{"compound": "monoclinic Ta2O5 (111) on a LaTeF (0001) (P63/mmc) substrate", "method": "ML-r²SCAN+rVV10 with HSE06 band edges", "valence offset (film less substrate) [eV]": -3.45}
{"compound": "R-3m TlErS2(0001) on P42/mnm SnO2(101)", "method": "ML-r²SCAN+rVV10 with HSE06 band edges", "remark": "4f levels left out", "valence offset (film less substrate) [eV]": 3.25}
{"compound": "triclinic In4Sn3O12 (001) on a tetragonal Sr2TiO4 (001) substrate", "method": "ML-r²SCAN+rVV10 with HSE06 band edges", "valence offset (film less substrate) [eV]": -0.96}
{"compound": "I4mm BaSrTi2O6(100) [perovskite (110)] on P-4m2 AlGaAs2(112) [zincblende (110)]", "method": "ML-r²SCAN+rVV10 with HSE06 band edges", "valence offset (film less substrate) [eV]": -3.38}
{"compound": "orthorhombic perovskite LaCrO3 (100) on a cubic Si (100) substrate, coincidence cell 2", "method": "ML-r²SCAN+rVV10 with HSE06 band edges", "valence offset (film less substrate) [eV]": -2.44}
{"compound": "pyrite-type PtAs2 (100) on a cubic InAs (111)A substrate", "method": "ML-r²SCAN+rVV10 with HSE06 band edges", "valence offset (film less substrate) [eV]": 0.06}
{"compound": "rhombohedral CdCl2 (0001) on an orthorhombic ZnSiN2 (010) substrate", "method": "ML-r²SCAN+rVV10 with HSE06 band edges", "valence offset (film less substrate) [eV]": -1.81}
{"compound": "C2/m Lu2Si2O7(110) on P63/mmc BaAgP(10-10)", "method": "ML-r²SCAN+rVV10 with HSE06 band edges", "valence offset (film less substrate) [eV]": -4.46}
{"compound": "B2 TlCl (110) on a tetragonal Ba2TiSi2O8 (110) substrate", "method": "ML-r²SCAN+rVV10 with HSE06 band edges", "valence offset (film less substrate) [eV]": 1.81}
{"compound": "P-3m1 La2O2S(0001) on R-3m Sb2Te3(0001)", "method": "ML-r²SCAN+rVV10 with HSE06 band edges", "valence offset (film less substrate) [eV]": -0.94}
{"compound": "I4/mmm XeF2(101) on R-3m KLaS2(0001)", "method": "ML-r²SCAN+rVV10 with HSE06 band edges", "valence offset (film less substrate) [eV]": -2.79}
{"compound": "cubic SrTiO3 (100) on a cubic ZnGa2O4 (100) substrate", "method": "ML-r²SCAN+rVV10 with HSE06 band edges", "valence offset (film less substrate) [eV]": 1.81}
{"compound": "cubic MgS (100) on a cubic InP (110) substrate", "method": "ML-r²SCAN+rVV10 with HSE06 band edges", "valence offset (film less substrate) [eV]": -0.98}
{"compound": "cubic Mg2Ge (110) on a trigonal SiO2 (01-11) substrate", "method": "ML-r²SCAN+rVV10 with HSE06 band edges", "valence offset (film less substrate) [eV]": 5.23}
{"compound": "hexagonal ZnO (11-20) on a tetragonal SnF4 (001) substrate", "method": "ML-r²SCAN+rVV10 with HSE06 band edges", "valence offset (film less substrate) [eV]": 4.30}
{"compound": "rhombohedral BaGeF6 (01-12) on a cubic CdTe (110) substrate", "method": "ML-r²SCAN+rVV10 with HSE06 band edges", "valence offset (film less substrate) [eV]": -5.23}
{"compound": "Pm-3m BaSnO3(100) on F-43m BeTe(100)", "method": "ML-r²SCAN+rVV10 with HSE06 band edges", "valence offset (film less substrate) [eV]": -2.65}
{"compound": "tetragonal CuInSe2 (101) on a trigonal Pd3P2S8 (0001) substrate", "method": "ML-r²SCAN+rVV10 with HSE06 band edges", "valence offset (film less substrate) [eV]": 1.56}
{"compound": "F-43m InP(111)B on P63mc InN(0001)A", "method": "ML-r²SCAN+rVV10 with HSE06 band edges", "valence offset (film less substrate) [eV]": 0.55}
{"compound": "B3 BeTe (100) on a cubic BaSnO3 (110) substrate", "method": "ML-r²SCAN+rVV10 with HSE06 band edges", "valence offset (film less substrate) [eV]": 2.80}
{"compound": "spinel ZnRh2O4 (110) on a cubic LiCl (100) substrate", "method": "ML-r²SCAN+rVV10 with HSE06 band edges", "valence offset (film less substrate) [eV]": 1.84}
{"compound": "tetragonal BaMoO4 (101) on an orthorhombic Al4CO4 (010) substrate", "method": "ML-r²SCAN+rVV10 with HSE06 band edges", "valence offset (film less substrate) [eV]": -0.66}
{"compound": "cubic GaP (110) on a t-ZrO2 (100) substrate", "method": "ML-r²SCAN+rVV10 with HSE06 band edges", "valence offset (film less substrate) [eV]": 3.40}
{"compound": "tetragonal NaMgAs (101) on a tetragonal MgF2 (100) substrate, coincidence cell 2", "method": "ML-r²SCAN+rVV10 with HSE06 band edges", "valence offset (film less substrate) [eV]": 6.90}